Machine-learning estimates, not calculations

crystal & space group & system & theory & migration barrier [eV] \\
\hline
GaN & P63mc & F migration by the vacancy mechanism, wurtzite, on N's site, paired with a vacancy of N, charge +1 & ML-predicted r²SCAN & 3.98 \\
β-Si$_3$N$_4$ & - & migration of the S interstitial, charge state +2 & ML-HSE & 0.72 \\